{"compound": "Zr in Ta at 450 K", "method": "ML-DFT (r2SCAN)", "segregation free energy at grain boundaries (ΔF_seg) [eV]": -0.55}
{"compound": "Dy2CoS", "space_group": "Cmcm", "system": "(011) surface", "method": "ML-RPBE", "ΔE_N (RPBE) [eV]": -1.27}
{"compound": "NaReO4", "space_group": "I41/a", "method": "ML-DFT (r2SCAN)", "static dielectric constant ε0": 6.8}
{"compound": "triclinic C₂₀H₃₀N₄O₁₀", "space_group": "P1̄", "method": "ML-r2SCAN+rVV10", "CBM effective mass [m_0]": 8.6}
{"compound": "non-crystalline In₀.₁₆Te₀.₁₁Se₀.₆₁S₀.₁₂", "method": "ML-r2SCAN+rVV10", "remark": "a learned potential made the glass", "density [g/cm3]": 4.76}
{"compound": "tetragonal SrCa₈Mg₄", "space_group": "I4/mmm", "method": "ML-DFT (r2SCAN)", "formation enthalpy [eV atom⁻¹]": -0.01}
{"compound": "C14H22N8O12", "space_group": "P-1", "system": "Sb on N's site, in the growth that favours it most", "method": "ML-r2SCAN with HSE06 band edges", "remark": "further charges may be stable", "defect formation energy at mid-gap [eV]": 2.13}
{"compound": "orthorhombic MnZnP₇", "space_group": "Pbcn", "method": "ML-r2SCAN+rVV10", "bulk elastic modulus [GPa]": 104}
{"compound": "tetragonal Sr₁₅AuS₃₂(001) surface", "space_group": "I4", "method": "ML-DFT (r2SCAN)", "E_surf [J m⁻²]": 0.42}
{"compound": "Y3BiO6", "space_group": "I213", "method": "ML-hybrid DFT (HSE06)", "formation enthalpy [eV atom⁻¹]": -3.01}
{"compound": "hexagonal CaS", "space_group": "P6₃mc", "system": "Caᵢ diffusion, ion charge: 2, path: the easiest", "method": "ML-HSE06 on a learned potential's paths", "diffusion energy barrier [eV]": 0.74}
{"compound": "Y5Mg4Ru4", "space_group": "I4/m", "method": "ML-DFT (r2SCAN)", "plasma frequency [eV]": 2.55}
{"compound": "Si0.375Ge0.625/Si0.9375Sn0.0625 on Si0.96875Ge0.03125(001)", "method": "ML-HSE06+SOC", "remark": "this method failed a lab check", "ΔEv (Si₀.₃₇₅Ge₀.₆₂₅ relative to Si₀.₉₃₇₅Sn₀.₀₆₂₅) [eV]": 0.40}
{"compound": "monoclinic CdGa₄O₇", "space_group": "C2/c", "method": "ML-hybrid DFT (HSE06)", "high-frequency dielectric constant ε∞": 3.24}
{"compound": "Si₀.₅₉₃₇₅Ge₀.₄₀₆₂₅/Si₀.₈₇₅Ge₀.₁₂₅ interface, coherently strained to (001)-oriented Si₀.₆₂₅Ge₀.₃₇₅", "method": "ML-HSE06+SOC", "remark": "this method failed a lab check", "ΔEv (Si₀.₅₉₃₇₅Ge₀.₄₀₆₂₅ relative to Si₀.₈₇₅Ge₀.₁₂₅) [eV]": 0.17}
{"compound": "non-crystalline hafnium aluminum oxynitride (Al/(Hf+Al) = 0.3, N/(N+O) = 0.28)", "method": "ML-r2SCAN with HSE06's shift", "remark": "a learned potential made the glass; this method failed a lab check", "estimated Tauc gap energy ET [eV]": 3.89}
{"compound": "triclinic CaRuSb₂Te₆", "space_group": "P1̄", "system": "temperature: 300", "method": "ML-DFT (r2SCAN)", "Tr(κL)/3 of the isotopically pure material at 300 K (BTE, r2SCAN functional) [W/m·K]": 1.07}
{"compound": "tetragonal In₂AlN₃", "space_group": "I4̄m2", "method": "ML-r2SCAN+rVV10", "formation enthalpy [eV atom⁻¹]": -0.57}
{"compound": "TaS₂/monolayer TiS₃", "method": "ML-r2SCAN+rVV10 with HSE06 band edges", "remark": "this method failed a lab check", "ΦBn [eV]": 0.95}
{"compound": "CaV2O6", "space_group": "C2/m", "method": "ML-DFT (r2SCAN)", "remark": "without LO-TO splitting", "top zone-centre optical mode [cm-1]": 975}
{"compound": "trigonal Ho₂Sc₃Cu₁₅O₃₀", "space_group": "P3̄m1", "method": "ML-hybrid DFT (HSE06)", "high-frequency dielectric constant ε∞": 8.9}
{"compound": "rhombohedral ErBe₃PSe₃", "space_group": "R3m", "method": "ML-r2SCAN+rVV10", "G-modulus [GPa]": 45.5}
{"compound": "Pt8Cu4U", "space_group": "I4/mmm", "system": "(411) surface", "method": "ML-DFT (r2SCAN)", "E_surf [J m⁻²]": 1.73}
{"compound": "monoclinic SnNTe", "space_group": "P2₁/c", "method": "ML-r2SCAN+rVV10", "effective mass (holes) [m_0]": 0.213}